Machine-learning estimates, not calculations

Calculations on R-3c TeO3(01-12) on F-43m BeS(110) with surrogate r2SCAN+rVV10 yield an interfacial work of separation of 1.58 J/m2.
Calculations on Fd-3m LaRh2(111) on Pm-3m LaZn(111) with surrogate r2SCAN+rVV10 yield an interfacial work of separation of 3.05 J/m2.